Values estimated by a neural network for known or invented materials (not calculations)

According to ML-r2SCAN, AsCdGaS(110) surface (No. 31) has an ionization energy of 5.55 eV.

At the ML-r2SCAN+rVV10 with HSE06 band edges level, the RhTe2–single-layer MoSSe (Se side down) interface (remark: this method failed a lab check) shows an electron injection barrier of 1.19 eV.

According to ML-HSE06, FO3PRb2 (No. 62) has an estimated energy band gap of 6.21 eV.

According to ML-r2SCAN, the HfRu/InGaAs2(001) metal-semiconductor junction has an interfacial energy per unit area (γ_int) of 0.91 J/m2.

At the ML-r2SCAN+rVV10 level, Y3GaS6 (R3c) (temperature: 300) shows a lattice contribution to the thermal conductivity at 300 K (directional average, single isotope per element, r2SCAN + BTE) of 2.40 W/mK.

According to ML-r2SCAN+rVV10, tin indium gallium zinc oxide glass (Sn0.72In0.12Ga0.11Zn0.05O1.835) (remark: a learned potential made the glass) has an elastic modulus (E) of 126 GPa.

According to ML-r2SCAN, a neutral Au vacancy in Ag5Au6Bi (Immm) (Au-rich) has a defect formation energy of 0.32 eV.

According to ML-HSE06 with spin–orbit coupling, the junction between GaAsSb (Sb fraction 0.3125) and In0.6875Al0.1875Ga0.125P, coherently strained to (001)-oriented GaP0.5Sb0.5 (remark: this method failed a lab check) has a valence band offset ΔEv (positive if lower in the second layer) of 0.85 eV.